{"compound": "SrAg4PdAl4Si4O18", "space_group": "I41/amd", "method": "ML-r2SCAN", "bulk modulus B0 [GPa]": 116}
{"compound": "Ga5BiP4", "space_group": "P21", "method": "ML-r2SCAN+rVV10", "bulk modulus B0 [GPa]": 78}
{"compound": "VCoSO6", "space_group": "No. 9", "method": "ML-r2SCAN", "bulk modulus B0 [GPa]": 118}
{"compound": "Mo2Ni9Ti3PaAcO23", "space_group": "No. 44", "method": "ML-r2SCAN+U", "bulk modulus B0 [GPa]": 180}
{"compound": "Cu3InCr8S16", "space_group": "R3m", "method": "ML-r2SCAN", "bulk modulus B0 [GPa]": 94}
{"compound": "Na3GeTaSi3O12", "space_group": "No. 150", "method": "ML-r2SCAN", "bulk modulus B0 [GPa]": 99}
{"compound": "Au5PtY6", "space_group": "No. 15", "method": "ML-r2SCAN", "bulk modulus B0 [GPa]": 93}
{"compound": "CoTi3Si2C", "space_group": "No. 227", "method": "ML-r2SCAN", "bulk modulus B0 [GPa]": 200}
{"compound": "Ag13In2", "space_group": "P-1", "method": "ML-r2SCAN", "bulk modulus B0 [GPa]": 97}
{"compound": "NdCuBi", "space_group": "Pm-3", "method": "ML-r2SCAN+rVV10", "bulk modulus B0 [GPa]": 73}
{"compound": "Mg11As4Te5", "space_group": "No. 166", "method": "ML-r2SCAN", "bulk modulus B0 [GPa]": 46.4}
{"compound": "MnCo6FeO8", "space_group": "No. 123", "method": "ML-r2SCAN+U", "bulk modulus B0 [GPa]": 186}